Approximate values: calculated results with some random noise added.

For Si0.5Ge0.5 on Ge(001) with a substitutional Pb impurity (Ge or Si site) at the interface (1.55 x 10^14 cm^-2) (remark: the alloy is an ordered stand-in), approximate r2SCAN meta-GGA gives the energy relative to the main interface site (in place of Si, in the interior of Si0.5Ge0.5) as 0.01 eV.
Approximate r2SCAN meta-GGA | Mg in place of Ge or Si at the interface of Si0.5Ge0.5 on Si(110) (1.19×10¹⁴ per cm²) (remark: another sort of site lies lower; the alloy is an ordered stand-in) | energy relative to the main interface site (in place of Ge, in the first atomic layer of Si0.5Ge0.5) | about 0.1 eV
Q: What is the approximate HSE06 hybrid DFT energy relative to the main interface site (in place of Ga, in the interior of GaN) for Fe in place of Al or Ga at the interface of Al0.25Ga0.75N on GaN(0001) (2.85×10¹⁴ per cm²)? A: 0.0 eV.
Density functional theory with approximate r2SCAN meta-GGA puts the energy relative to the main interface site (in place of Si, in the first atomic layer of Si0.75Ge0.25) for Al incorporated on Ge or Si sites at the boundary between the Si0.75Ge0.25 layer and the underlying Si(001) (1.69 x 10^14 cm^-2) (remark: the alloy is an ordered stand-in) at about 0.0 eV.
The energy relative to the main interface site (in place of Si, in the first atomic layer of Si) obtained with approximate r2SCAN meta-GGA for Be incorporated on Ge or Si sites at the boundary between the Si0.5Ge0.5 layer and the underlying Si(001) (1.69 x 10^14 cm^-2) (remark: the alloy is an ordered stand-in) is 0.3 eV.
For reference, the approximate r2SCAN meta-GGA energy relative to the main interface site (in place of Si, in the third atomic layer of Si) for Pb incorporated on Ge or Si sites at the boundary between the Si0.5Ge0.5 layer and the underlying Si(001) (1.69 x 10^14 cm^-2) (remark: the alloy is an ordered stand-in) is 0.0 eV.
Next is H in an interfacial interstitial site of the Ge-on-Si0.25Ge0.75(001) heterostructure (1.59 x 10^14 cm^-2) (remark: the alloy is an ordered stand-in), where approximate r2SCAN meta-GGA puts the energy relative to the main interface site (as an interstitial, in the interior of Ge) at 0.12 eV.
Entry for Mg incorporated on Ge or Si sites at the boundary between the Ge layer and the underlying Si(111) (1.95 x 10^14 cm^-2): approximate r2SCAN meta-GGA energy relative to the main interface site (in place of Si, in the first atomic layer of Si) = about 0.7 eV.
When Sb in place of Ge or Si at the interface of Si0.5Ge0.5 on Si(111) (1.95×10¹⁴ per cm²) (remark: the alloy is an ordered stand-in) is treated with approximate r2SCAN meta-GGA, the energy relative to the main interface site (in place of Si, in the second atomic layer of Si) is 0.0 eV.
Approximate r2SCAN meta-GGA energy relative to the main interface site (in place of Si, in the third atomic layer of Si) for As incorporated on Ge or Si sites at the boundary between the Si0.5Ge0.5 layer and the underlying Si(110) (1.19 x 10^14 cm^-2) (remark: the alloy is an ordered stand-in): 0.05 eV.
